Surrogate-model predictions

Q: What does ML-estimated r²SCAN+rVV10 give for R-3 CrCl3 (0001) covered by P63/mmc LiO (0001)?
A: The ideal work of separation is 0.4 J/m².

Q: What does ML-estimated r²SCAN+rVV10 give for C2/c GdNbO4 (010) covered by Fm-3m Th (110) (remark: this method failed a lab check: work of separation)?
A: The ideal work of separation is 1.5 J/m².

Q: What does ML-estimated r²SCAN+rVV10 give for I-42m Cu2ZnGeSe4 (101) covered by Pm-3m LiTl (100) (remark: this method failed a lab check: work of separation)?
A: The ideal work of separation is 1.9 J/m².

Task: estimate the ML-estimated r²SCAN+rVV10 result for Pnnm CuSe2 (010) covered by Cmcm HfGe2 (010).
Answer: ideal work of separation 2 J/m²

Task: estimate the ML-estimated r²SCAN+rVV10 result for R-3m KHoS2(10-14) on Fm-3m MgO(100).
Answer: ideal work of separation 0.6 J/m²

Q: What does ML-estimated r²SCAN+rVV10 give for Cmcm ScGe2 (010) covered by P63/mmc Ho (10-10)?
A: The ideal work of separation is 3.2 J/m².

Q: What does ML-estimated r²SCAN+rVV10 give for Fm-3m Cu (100) covered by Fm-3m Co2MnSi (110)?
A: The ideal work of separation is 3.4 J/m².

Q: What does ML-estimated r²SCAN+rVV10 give for Sn (100)/KBr (110) (rock salt structure) (remark: this method failed a lab check: a work of adhesion's change between two substrates)?
A: The ideal work of separation is 0.3 J/m².

Q: What does ML-estimated r²SCAN+rVV10 give for P42/mnm TiO2 (110) covered by I41/amd ScVO4 (100)?
A: The ideal work of separation is 0.8 J/m².

Task: estimate the ML-estimated r²SCAN+rVV10 result for Fm-3m Al (111) covered by P6/mmm YGa2 (11-20).
Answer: ideal work of separation 2 J/m²

Q: What does ML-estimated r²SCAN+rVV10 give for I-42d AgGaSe2 (110) covered by Pm-3m NiAl (110) (remark: this method failed a lab check: work of separation)?
A: The ideal work of separation is 1.2 J/m².

Q: What does ML-estimated r²SCAN+rVV10 give for Imma NiFe2O4 (100) [spinel (110)] covered by Fm-3m Ag (110) (remark: this method failed a lab check: work of separation)?
A: The ideal work of separation is 1.3 J/m².

Q: What does ML-estimated r²SCAN+rVV10 give for Amm2 KNbO3 (100) covered by P-4m2 AlInAs2 (100) [zincblende (110)]?
A: The ideal work of separation is 0.3 J/m².

Q: What does ML-estimated r²SCAN+rVV10 give for Pm-3m ErMg(110) on Fd-3m C(111) (remark: this method failed a lab check: work of separation)?
A: The ideal work of separation is 4.2 J/m².

Q: What does ML-estimated r²SCAN+rVV10 give for Pnma LaYO3(110) on Fm-3m K2Te(111)?
A: The ideal work of separation is 0.7 J/m².

Q: What does ML-estimated r²SCAN+rVV10 give for Fm-3m RbBr (110) covered by R-3c AlF3 (11-20)?
A: The ideal work of separation is 0.4 J/m².